Estimates for ideal, clean interfaces

Within ML-estimated r²SCAN+rVV10, Fm-3m Ag(100) on P4/nmm ZrS(001) is found to have a work of separation of 0.94 J/m². hexagonal Sm(0001)/body-centered cubic K(111) was studied in ML-estimated r²SCAN+rVV10, where its work of separation equals 0.6 J/m². I4/mcm CuAl2(101) on P42/mnm TaO2(101) was studied in ML-estimated r²SCAN+rVV10, where its work of separation equals 1.69 J/m². Within ML-estimated r²SCAN+rVV10, L12 ThRh3(111)/CrB-type NiB(010) is found to have a work of separation of 3.34 J/m². Within ML-estimated r²SCAN+rVV10, hexagonal Tc(10-10)/hexagonal NiSb(10-11) is found to have a work of separation of 3.45 J/m². Within ML-estimated r²SCAN+rVV10, hexagonal Zr3Al3C5(0001)/rhombohedral Bi(0001) is found to have a work of separation of 1.05 J/m². Within ML-estimated r²SCAN+rVV10, body-centered cubic Nb(110)/cubic SrTiO3(100) (remark: this method failed a lab check: work of separation) is found to have a work of separation of 2.78 J/m². P-3m1 CaI2(0001) on R-3m MgAl2Se4(0001) was studied in ML-estimated r²SCAN+rVV10, where its work of separation equals 0.17 J/m². Within ML-estimated r²SCAN+rVV10, cubic RuAl(111)/orthorhombic ThS2(001) (remark: this method failed a lab check: work of separation) is found to have a work of separation of 2.84 J/m². Be(0001) on WO2(100) (tugarinovite structure) was studied in ML-estimated r²SCAN+rVV10 (remark: this method has passed no lab check, and failed one on pairs that react), where its work of separation equals 1.65 J/m². Within ML-estimated r²SCAN+rVV10, LaAlO3(10−14) (rhombohedral perovskite structure) covered by Sb(0001) (remark: this method failed a lab check: a work of adhesion's change between two substrates) is found to have a work of separation of 0.4 J/m². Within ML-estimated r²SCAN+rVV10, Cmcm LaRh(010) on P6/mmm YSi2(10-10) is found to have a work of separation of 2.54 J/m². Within ML-estimated r²SCAN+rVV10, tetragonal TiH2(101)/cubic RbBr(110) (remark: this method failed a lab check: work of separation) is found to have a work of separation of 0.27 J/m². P63/mmc PtSb(10-11) on Cmcm ZrSi(111) was studied in ML-estimated r²SCAN+rVV10, where its work of separation equals 2.51 J/m². Fm-3m MnO(100) on I-4 ZnIn2Te4(100) was studied in ML-estimated r²SCAN+rVV10, where its work of separation equals 0.37 J/m². Within ML-estimated r²SCAN+rVV10, hexagonal AgCoO2(0001)/anosovite-type Ta3N5(110) is found to have a work of separation of 1.6 J/m². MgCu2-type ZrW2(100)/hexagonal TiSe(10-10) was studied in ML-estimated r²SCAN+rVV10, where its work of separation equals 2.98 J/m². orthorhombic VB(010)/hexagonal MoN(10-11) was studied in ML-estimated r²SCAN+rVV10, where its work of separation equals 4.95 J/m². Rh(001) on WO2(100) (tugarinovite structure) was studied in ML-estimated r²SCAN+rVV10 (remark: this method has passed no lab check, and failed one on pairs that react), where its work of separation equals 2.41 J/m². antifluorite K2Te(110)/cubic La2O3(110) was studied in ML-estimated r²SCAN+rVV10, where its work of separation equals 0.66 J/m². rhombohedral KYS2(10-14)/cubic RbBr(110) was studied in ML-estimated r²SCAN+rVV10, where its work of separation equals 0.33 J/m². Within ML-estimated r²SCAN+rVV10, orthorhombic Zr2Se(100)/orthorhombic Ba2ZnBi2(011) (remark: this method failed a lab check: work of separation) is found to have a work of separation of 1.08 J/m². Within ML-estimated r²SCAN+rVV10, cubic YZn(111)/body-centered cubic Li(100) is found to have a work of separation of 1.59 J/m². Within ML-estimated r²SCAN+rVV10, hexagonal Hf5Si3(0001)/full-Heusler Co2MnAl(111) is found to have a work of separation of 4.56 J/m². cubic ZrN(100)/WC-type ZrTe(11-20) was studied in ML-estimated r²SCAN+rVV10, where its work of separation equals 1.54 J/m². orthorhombic CaAg(111)/hexagonal Cd(10-10) was studied in ML-estimated r²SCAN+rVV10, where its work of separation equals 1.57 J/m². P63mc AlN(10-10) on Fm-3m K2O(111) was studied in ML-estimated r²SCAN+rVV10, where its work of separation equals 0.87 J/m². orthorhombic Sr2Ta2O7(010)/PuBr3-type DyCl3(010) was studied in ML-estimated r²SCAN+rVV10, where its work of separation equals 0.33 J/m². Within ML-estimated r²SCAN+rVV10, Fd-3m Bi2Ir2O7(100) on I4/mmm Na4OI2(001) (remark: this method failed a lab check: work of separation) is found to have a work of separation of 0.29 J/m². Within ML-estimated r²SCAN+rVV10, tetragonal InGaP2(112) [zincblende (110)]/columbite-type CaNb2O6(100) is found to have a work of separation of 0.59 J/m². Within ML-estimated r²SCAN+rVV10, orthorhombic Zr3AlN(001)/cubic SrTl(100) is found to have a work of separation of 2.09 J/m². orthorhombic NiGe(001)/cubic Mo3Ge(100) was studied in ML-estimated r²SCAN+rVV10, where its work of separation equals 3.49 J/m².